## Zr<sub>4</sub>AlIr<sub>2</sub>Bi in P-6m2
ML-r²SCAN results
unscreened plasma energy of the conduction electrons: 2.92 eV

## Zn<sub>3</sub>Pb in Pm-3m
ML-r²SCAN results
Poisson's coefficient ν: 0.429

## Nb<sub>7</sub>Co<sub>28</sub>Ni<sub>7</sub>GePt<sub>7</sub> in P4/mmm
ML-r²SCAN results
interband imaginary permittivity ε″ at 5 eV: 7.69

## ScPtSn in P-62m
ML-r²SCAN results
ρ<sub>0λ</sub> product: 28.4 ×10⁻¹⁶ Ω m²

## GdNd<sub>2</sub>H<sub>3</sub>O<sub>3</sub> in Cm
ML-r²SCAN results
atomic volume: 13.5 Å³/atom

## RbZnRhO<sub>4</sub> in Imma, at 300 K
ML-r²SCAN results
median relaxation time of heat-carrying phonons: 5.0 ps

## Na<sub>6</sub>OsO<sub>6</sub> in R-3
ML-r2SCAN shifted to the HSE06 gap results
n<sub>c</sub>(589 nm): 1.71

## VNi<sub>14</sub>Cu in P4/mmm
ML-r²SCAN results
interband imaginary permittivity ε″ at 0.75 eV: 82

## Al0.9375Ga0.0625Sb/Al0.6875Ga0.3125Sb on Al0.375Ga0.625Sb(001)
ML-HSE06 + spin-orbit coupling results
predicted bandgap of Al<sub>0.6875</sub>Ga<sub>0.3125</sub>Sb: 1.35 eV

## RbAlPH in P3m1, at 300 K
ML-r²SCAN results
lattice thermal conductivity (k<sub>L</sub>): 6.4 W m⁻¹ K⁻¹

## Ga<sub>2</sub>Te<sub>3</sub> in Cc, Co<sub>Te</sub>, in the growth that favours it most
ML-r2SCAN+rVV10 with HSE06 band edges results
remark: further charges may be stable
formation energy at the VBM for charge state 0: 1.94 eV

## BaCuAs in P213, neutral Cu vacancy, Cu-rich
ML-r²SCAN results
ΔM<sub>net</sub>: 0.05 μ_B

## TiFe<sub>2</sub>Ir in P4/mmm
ML-r²SCAN results
unscreened plasma energy of the conduction electrons: 4.08 eV

## CsSnAs in P6<sub>3</sub>mc
ML-r2SCAN+rVV10 and r2SCAN results
dimensionless Fröhlich coupling strength for electrons: 0.231

## Na3AmF8 in I4/mmm
ML-r2SCAN + spin-orbit coupling results
conduction-band spin splitting: 0.0 meV

## CaZnO<sub>3</sub> in R3
ML-r²SCAN results
predicted SOC-corrected minimum direct gap: 2.68 eV